Estimated by a model fitted to DFT

{"formula": "zinc-blende ZnS", "sg": "F-43m, no. 216", "case": "Si at the Zn position neighboring Ag at the Zn position", "xc": "ML-predicted HSE06 hybrid DFT", "remark": "shallow levels aren't counted", "E_CBM - E(+/-) [eV]": 0.57}
{"formula": "aluminum nitride", "case": "Zr at the Al position neighboring As at the N position", "xc": "estimated HSE06 hybrid DFT", "remark": "shallow levels aren't counted", "E_CBM - E(3+/2+) [eV]": 5.28}
{"formula": "ordered Hf0.5Zr0.5O2", "sg": "Pc, no. 7", "case": "Fe at the Hf position neighboring Al at the Zr position, ordered alloy phase", "xc": "estimated HSE06 hybrid DFT", "remark": "shallow levels aren't counted", "E_CBM - E(4-/5-) [eV]": 0.1}
{"formula": "rutile germania", "case": "Ga at the Ge position neighboring Ga at the Ge position", "xc": "ML-estimated HSE06 hybrid DFT", "remark": "shallow levels aren't counted", "E_CBM - E(0/-) [eV]": 3.08}
{"formula": "4H-silicon carbide", "case": "C vacancy neighboring K at the Si position", "xc": "estimated HSE06 hybrid DFT", "remark": "shallow levels aren't counted", "E_CBM - E(0/-) [eV]": 1.53}
{"formula": "calcium fluoride", "sg": "Fm-3m, no. 225", "case": "Sc at the Ca position neighboring C at the F position", "xc": "ML-HSE06 hybrid DFT", "remark": "shallow levels aren't counted", "E_CBM - E(4+/2+) [eV]": 5.78}
{"formula": "magnesium oxide", "case": "O vacancy neighboring Ca at the Mg position", "xc": "ML-HSE06 hybrid DFT", "remark": "shallow levels aren't counted", "E_CBM - E(+/0) [eV]": 2.74}
{"formula": "monoclinic hafnia", "case": "Nb at the Hf position neighboring Ag at the Hf position", "xc": "ML-predicted HSE06 hybrid DFT", "remark": "shallow levels aren't counted", "E_CBM - E(0/-) [eV]": 4.22}
{"formula": "α-tin monoxide", "sg": "P4/nmm, no. 129", "case": "Li interstitial neighboring Mn at the Sn position", "xc": "ML-HSE06 hybrid DFT", "remark": "shallow levels aren't counted", "E_CBM - E(+/0) [eV]": 0.34}
{"formula": "tetragonal rutile tin dioxide", "case": "Cu interstitial neighboring Re at the Sn position", "xc": "ML-estimated HSE06 hybrid DFT", "remark": "shallow levels aren't counted", "E_CBM - E(4+/3+) [eV]": 1.6}
{"formula": "ceria (CeO2)", "sg": "Fm-3m", "case": "interstitial C next to interstitial H", "xc": "surrogate HSE06 hybrid DFT", "remark": "shallow levels aren't counted", "E_CBM - E(+/-) [eV]": 0.72}
{"formula": "monoclinic ZrO2", "sg": "P21/c", "case": "In on Zr's site next to Ti on Zr's site", "xc": "ML-estimated HSE06 hybrid DFT", "remark": "shallow levels aren't counted", "E_CBM - E(-/2-) [eV]": 1.23}
{"formula": "low quartz (silica)", "case": "Zn at the Si position neighboring C at the O position", "xc": "estimated HSE06 hybrid DFT", "remark": "shallow levels aren't counted", "E_CBM - E(3-/4-) [eV]": 0.93}
{"formula": "zinc telluride", "case": "Fe interstitial neighboring a F interstitial", "xc": "surrogate HSE06 hybrid DFT", "remark": "shallow levels aren't counted", "E_CBM - E(0/-) [eV]": 0.97}
{"formula": "theta-aluminum oxide", "sg": "C2/m, no. 12", "case": "Ta at the Al position neighboring Sn at the Al position", "xc": "ML-predicted HSE06 hybrid DFT", "remark": "shallow levels aren't counted", "E_CBM - E(-/2-) [eV]": 0.02}